Machine-learning estimates, not calculations

GaAs, Cu at the Ga position complexed with Mg at the Ga position; ML-estimated DFT-HSE06; binding energy of the complex for Cu(Ga)′ + Mg(Ga)′ → (Cu(Ga)-Mg(Ga))′′ (energy cost of separating the pair): -0.18 eV
CuAu-I ordered In0.5Ga0.5As, C at the As position complexed with La at the In position, an ordered alloy; surrogate DFT-HSE06; binding energy of the complex for EF at the VBM (energy cost of separating the pair): 0.26 eV
bixbyite In2O3 (Ia-3), C on O's site next to S on O's site; ML-estimated DFT-HSE06; binding energy of the complex for C(O)•••••• + S(O)•• → (C(O)-S(O))•••••••• (energy cost of separating the pair): -2.28 eV
InP, Cl at the P position complexed with S at the P position; estimated DFT-HSE06; binding energy of the complex for EF at midgap (energy cost of separating the pair): -0.51 eV